Machine-learning estimates, not calculations

Calculations on ScAs(100) on Sr$_2$Sn(001) with surrogate r2SCAN+rVV10 (remark: this method failed a lab check: work of separation) yield a work per unit area to separate the interface into two free surfaces of 0.83 J m-2. Calculations on NbSi$_2$(0001) on PdF$_4$(010) with surrogate r2SCAN+rVV10 (remark: this method failed a lab check: work of separation) yield a work per unit area to separate the interface into two free surfaces of 5.15 J m-2. Calculations on tetragonal PbTiO$_3$(100) on ThCl$_4$(100) with surrogate r2SCAN+rVV10 yield a work per unit area to separate the interface into two free surfaces of 0.24 J m-2. With surrogate r2SCAN+rVV10, we obtain for Fm-3m Pd(111) on I41/amd Mo2N(101) a work per unit area to separate the interface into two free surfaces of 4.76 J m-2. Calculations on ZrSi$_2$(010) on TiS$_3$(001) with surrogate r2SCAN+rVV10 (remark: this method failed a lab check: work of separation) yield a work per unit area to separate the interface into two free surfaces of 2.44 J m-2. With surrogate r2SCAN+rVV10, we obtain for Rh(110) on RbSmO$_2$(10-14) (remark: this method failed a lab check: work of separation) a work per unit area to separate the interface into two free surfaces of 1.51 J m-2. Calculations on Pm-3m BaMoO3(100) on I41/amd BaCu2O2(001) with surrogate r2SCAN+rVV10 (remark: this method failed a lab check: work of separation) yield a work per unit area to separate the interface into two free surfaces of 2.53 J m-2. Calculations on Ni$_3$Se$_2$(10-11) on Au(111) with surrogate r2SCAN+rVV10 yield a work per unit area to separate the interface into two free surfaces of 1.3 J m-2. Calculations on Ru(10-11) on K$_2$PdCl$_6$(110) with surrogate r2SCAN+rVV10 (remark: this method failed a lab check: work of separation) yield a work per unit area to separate the interface into two free surfaces of 1.77 J m-2. Calculations on Dy$_2$O$_2$Te(102) on rhombohedral InSe(0001) with surrogate r2SCAN+rVV10 yield a work per unit area to separate the interface into two free surfaces of 0.34 J m-2. Calculations on the Zr(0001)–Sr-terminated cubic perovskite-type SrMoO$_3$(001) interface with surrogate r2SCAN+rVV10 (remark: this method has passed no lab check, and failed one on pairs that react) yield a reversible work per unit area to separate the interface into two free surfaces of 1.94 J m-2. With surrogate r2SCAN+rVV10, we obtain for RuAs$_2$(010) on FeAs$_2$(010) a work per unit area to separate the interface into two free surfaces of 3.39 J m-2. Calculations on P-4m2 InGaSb2(001) [zincblende (100)] on Fm-3m NaCl(100) with surrogate r2SCAN+rVV10 yield a work per unit area to separate the interface into two free surfaces of 0.24 J m-2. Calculations on P4/mmm MnPt(101) on P4/mmm CoPt(001) with surrogate r2SCAN+rVV10 yield a work per unit area to separate the interface into two free surfaces of 4.14 J m-2. Calculations on I4/mcm Nb5Si3(100) on Fd-3m Gd2Ti2O7(100) with surrogate r2SCAN+rVV10 (remark: this method failed a lab check: work of separation) yield a work per unit area to separate the interface into two free surfaces of 1.78 J m-2. Calculations on ZrW$_2$(111) on HoTl(110) with surrogate r2SCAN+rVV10 yield a work per unit area to separate the interface into two free surfaces of 3.53 J m-2. With surrogate r2SCAN+rVV10, we obtain for Pm-3m YPd3(110) on Im-3m Nb(111) a work per unit area to separate the interface into two free surfaces of 4.22 J m-2. Calculations on Au(100) on Ti(0001) with surrogate r2SCAN+rVV10 yield a work per unit area to separate the interface into two free surfaces of 4.31 J m-2. Calculations on FeP$_2$(001) on Fe$_2$O$_3$(01-12) with surrogate r2SCAN+rVV10 yield a work per unit area to separate the interface into two free surfaces of 1.93 J m-2. Calculations on Rb$_2$ZnCl$_4$(001) on BaGeO$_3$(001) with surrogate r2SCAN+rVV10 yield a work per unit area to separate the interface into two free surfaces of 0.45 J m-2. With surrogate r2SCAN+rVV10, we obtain for the Mo(110)–γ-LiAlO2-type LiAlO$_2$(100) interface (remark: this method failed a lab check: a work of adhesion's change between two substrates) a reversible work per unit area to separate the interface into two free surfaces of 1.17 J m-2. With surrogate r2SCAN+rVV10, we obtain for the NiAl(110)–pseudobrookite-type Ta$_3$N$_5$(110) interface (remark: this method failed its lab check) a reversible work per unit area to separate the interface into two free surfaces of 1.34 J m-2. With surrogate r2SCAN+rVV10, we obtain for NbRh$_3$(111) on RuB$_2$(100) a work per unit area to separate the interface into two free surfaces of 4.63 J m-2. Calculations on Nb$_3$S$_4$(10-10) on InGaP$_2$(100) [zincblende (110)] with surrogate r2SCAN+rVV10 (remark: this method failed a lab check: work of separation) yield a work per unit area to separate the interface into two free surfaces of 1.23 J m-2.